Formula & Space group & Method & Hole mass [m_e] \\
\hline
NdCoO$_3$ & R$\bar{3}$, No. 148 & ML-r²SCAN & 5 \\
Cd(AsF$_6$)F & Imma, No. 74 & ML-r²SCAN & 3 \\